{"compound": "N8Sc4Ta3Ti", "space_group": "R-3m", "method": "ML-DFT-r2SCAN", "plasma frequency [eV]": 6.2}
{"compound": "Al2GaSc", "space_group": "P4/mmm", "method": "ML-DFT-r2SCAN", "plasma frequency [eV]": 6.2}
{"compound": "Al5Ni4Au", "space_group": "P4/mmm", "method": "ML-DFT-r2SCAN", "plasma frequency [eV]": 6.7}
{"compound": "Mg3CrRh4", "space_group": "P4/mmm", "method": "ML-DFT-r2SCAN", "plasma frequency [eV]": 3.9}
{"compound": "Au3Mg2", "space_group": "R-3m", "method": "ML-DFT-r2SCAN", "plasma frequency [eV]": 7.7}
{"compound": "Al2CuY8", "space_group": "C2/m", "method": "ML-DFT-r2SCAN", "plasma frequency [eV]": 1.8}
{"compound": "CaOPt2Zn2", "space_group": "P-3m1", "method": "ML-DFT-r2SCAN", "plasma frequency [eV]": 4.9}
{"compound": "Ag4InMg", "space_group": "C2/m", "method": "ML-DFT-r2SCAN", "plasma frequency [eV]": 7.6}
{"compound": "MnS8Ti4", "space_group": "R-3m", "method": "ML-DFT-r2SCAN", "plasma frequency [eV]": 2.4}
{"compound": "NiAu6Si", "space_group": "P4/mmm", "method": "ML-DFT-r2SCAN", "plasma frequency [eV]": 5.3}
{"compound": "Ge2InPd7", "space_group": "P3_121", "method": "ML-DFT-r2SCAN", "plasma frequency [eV]": 4.1}
{"compound": "EuGe", "space_group": "Cmcm", "method": "ML-DFT-r2SCAN", "plasma frequency [eV]": 2.4}
{"compound": "C2ReTb2", "space_group": "Pnma", "method": "ML-DFT-r2SCAN", "plasma frequency [eV]": 2.5}
{"compound": "Y12Al6MoP4", "space_group": "P1", "method": "ML-DFT-r2SCAN", "plasma frequency [eV]": 1.3}
{"compound": "Al4Au8Hg", "space_group": "P2_1/c", "method": "ML-DFT-r2SCAN", "plasma frequency [eV]": 5.0}
{"compound": "Rh5SiTi2", "space_group": "Pbam", "method": "ML-DFT-r2SCAN", "plasma frequency [eV]": 2.6}